# Learned estimates of DFT results

| crystal | symmetry | theory | predicted energy gap [eV] |
|---|---|---|---|
| YRh4O8 | R-3m | ML-HSE | 0.00 |
| Ga2MnF6 | P-3m1 | ML-HSE06+D3 | 4.33 |